Machine-learning estimates, not calculations

ML-estimated r2SCAN+rVV10 gives Pd(001) on TiSi2(111) (C54 structure) (remark: this method has passed no lab check, and failed one on pairs that react) a separation work of 4.32 J/m².
ML-estimated r2SCAN+rVV10 gives BaAg2(011) (Imma) on Ba2ZnAs2(010) (Ibam) (remark: this method failed a lab check: work of separation) an ideal work of separation (W_sep) of 0.68 J/m².
ML-estimated r2SCAN+rVV10 gives CaAg(111) (Cmcm) on FeCo(110) (Pm-3m) an ideal work of separation (W_sep) of 2.42 J/m².
ML-estimated r2SCAN+rVV10 gives Cs2S3(010) (Cmc21) on Si(100) (Fd-3m) an ideal work of separation (W_sep) of 0.88 J/m².
ML-estimated r2SCAN+rVV10 predicts that LaMg(100) (Pm-3m) on BaNb2O6(001) (C2221) (remark: this method failed a lab check: work of separation) has an ideal work of separation (W_sep) of 2.59 J/m².
ML-estimated r2SCAN+rVV10 gives TiSi2(001) (Fddd) on As2Se3(010) (P21/c) (remark: this method failed a lab check: work of separation) an ideal work of separation (W_sep) of 1.49 J/m².
ML-estimated r2SCAN+rVV10 gives NaI(100) (Fm-3m) on SrAu2O4(112) (I41/a) an ideal work of separation (W_sep) of 0.48 J/m².
ML-estimated r2SCAN+rVV10 gives CuTe(001) (Pmmn) on Nb4O5(101) (P42/nmc) an ideal work of separation (W_sep) of 1.5 J/m².
ML-estimated r2SCAN+rVV10 gives MgPSe3(0001) (R-3) on Ge(111) (Fd-3m) an ideal work of separation (W_sep) of 0.36 J/m².
ML-estimated r2SCAN+rVV10 gives FeNi3(100) (Pm-3m) on FePt(001) (P4/mmm) an ideal work of separation (W_sep) of 5.1 J/m².
ML-estimated r2SCAN+rVV10 gives NbIr3(100) (Pm-3m) on Hf(0001) (P63/mmc) an ideal work of separation (W_sep) of 6.58 J/m².
ML-estimated r2SCAN+rVV10 predicts that W(111) (Im-3m) on Sr3As4(010) (Fdd2) (remark: this method failed a lab check: work of separation) has an ideal work of separation (W_sep) of 2.42 J/m².